{"compound": "amorphous GaSnWInOx (Ga:Sn:W:In = 29:27:26:18)", "method": "ML-r²SCAN with HSE06's shift", "remark": "a learned potential made the glass; this method failed a lab check", "refractive index at a wavelength of 633 nm": 1.98}